Crystal  Symmetry  Functional  ε″(633 nm)
Ir2InNb15Mg3Ca8  I4/mmm  ML-r²SCAN  19.4
PtCa3Ge3Si2  P-62m  ML-r²SCAN  18.0